ML estimates for possibly hypothetical materials.

ML-DFT-r2SCAN gives BaNiCuP2 (space group I-4m2, tetragonal) an interband ε2 (3 eV) of 6.12.
ML-DFT-r2SCAN gives La9Sc15Cd4N5 (space group Pbcn, orthorhombic) an interband ε2 (3 eV) of 8.5.
ML-DFT-r2SCAN predicts that Sr4RuCu (space group C2/c, monoclinic) has an interband ε2 (3 eV) of 6.00.
ML-DFT-r2SCAN gives ScTiIn2Ir2 (space group I-4m2, tetragonal) an interband ε2 (3 eV) of 18.3.
ML-DFT-r2SCAN predicts that CoRhAl2 (space group P4/mmm) has an interband ε2 (3 eV) of 10.8.
ML-DFT-r2SCAN gives Mg3Ni3Si8 (space group F-43m, cubic) an interband ε2 (3 eV) of 21.8.
ML-DFT-r2SCAN predicts that TiIrPdGa (space group I-4m2) has an interband ε2 (3 eV) of 23.8.
ML-DFT-r2SCAN gives Sn2NbPt (space group P4/mmm, tetragonal) an interband ε2 (3 eV) of 16.9.
ML-DFT-r2SCAN gives Ti5Ga11 (space group P4mm, tetragonal) an interband ε2 (3 eV) of 20.4.
ML-DFT-r2SCAN predicts that La9Mn8Cu4Si4Sn2 (space group Cmmm, orthorhombic) has an interband ε2 (3 eV) of 11.9.
ML-r2SCAN+rVV10 predicts that PuBr2 (space group P-3m1) has an interband ε2 (3 eV) of 0.81.
ML-DFT-r2SCAN gives PdHg5Al2 (space group P3, trigonal) an interband ε2 (3 eV) of 11.7.
ML-DFT-r2SCAN predicts that TiPtSc2 (space group F-43m, cubic) has an interband ε2 (3 eV) of 10.1.
ML-DFT-r2SCAN gives Fe2AgAl (space group F-43m, cubic) an interband ε2 (3 eV) of 11.0.
ML-DFT-r2SCAN predicts that VS4Co3 (space group Immm, orthorhombic) has an interband ε2 (3 eV) of 10.2.
ML-DFT-r2SCAN predicts that MnAu6Al2 (space group C2/m) has an interband ε2 (3 eV) of 10.2.